Estimates, from a fitted model

For each compound: ML-estimated bandgap [eV]; ML-estimated Debye temperature [K]; ML-estimated mean atomic volume [Å³/atom]; ML-estimated static relative permittivity; ML-estimated bulk modulus [GPa]
BBr₁₇Re₆Sr₂ (I4/m, No. 87) = 2.18 130 29.3 6.7 18.2
TlCeSe₂ = 1.56 170 30.5 19 39.1
PbOsO₆ = 1.84 240 14.20 24 47.1
AlTe2PO8 = 4.66 370 13.11 12 48.1
Gd₂FeSe₄ = 0.90 220 24.4 18 62
Nd3TeI3O5.82S0.18 = 3.03 220 22.1 13 55
Ag₃Sm(AsSe₄)₂ = 1.28 180 24.2 18 37.0
K₂La₂Sb₂S₈.₉₂Se₀.₀₈ = 2.16 220 26.6 16 27.7
HfS₁.₈₄Te₀.₁₆ (P3̄m1, No. 164) = 1.29 230 23.3 28 38.3
MgSnO₃ = 4.58 560 11.13 10 163
Rb6Al0.5In0.5Sb3 = 0.86 130 41.8 11 16.7
Cu₀.₆₄₅In₀.₀₂₄₆Ga₀.₅₉₀₄Ge₀.₃₈S₂ = 2.33 320 19.86 10 62
Ce₀.₂La₀.₈SBr (P2₁/c, No. 14) = 2.67 230 27.7 13 47.2
NaFe₂O₄ = 1.13 420 11.60 14 94
HfEuTl₂S₄ = 1.53 180 25.6 30 41.5
Zn₀.₄₄Sn₀.₅₆S = 1.76 240 22.7 21 38.9
BaAl₂S₁.₂Te₂.₈ (I4/mcm, No. 140) = 2.83 200 31.4 10 28.7
InCuSe1.34S0.66 = 1.10 240 23.2 12 60
Al₀.₄₃Ga₀.₅₇As = 1.97 350 22.6 12 76
Li₄.₈₆Ga₀.₁₄TeO₆ = 4.57 570 9.12 10 86
SrMgSiSe₄ = 3.21 240 26.3 10 38.5
Eu2Ni5O8 = 2.11 410 10.97 14 168
CaTa₁.₅Nb₂.₅O₁₁ = 3.74 430 12.85 41 152
Rb₆SeI₄ = 3.51 120 46.6 5.6 12.5
Fe₁.₉₂Al₀.₀₈SeO₂ = 1.19 340 13.97 15 82
Zn₃(SbSe₄)₂ = 1.48 200 26.2 15 28.2
Ti₀.₉₆Bi₀.₀₄O₂ = 3.16 670 10.88 64 197
Rb₂CeAg₃Te₄ = 1.17 150 32.2 12 26.7
Nd₂MoO₆ = 3.36 370 14.02 16 108
Li0.6Cs0.4I (Fm-3m) = 5.70 140 37.2 9 14.0
YO₁.₄H₀.₁₉₂Na₀.₀₀₈ = 5.19 480 13.59 16 135
Bi₂₆W₁₀O₆₉ = 2.74 280 14.09 56 68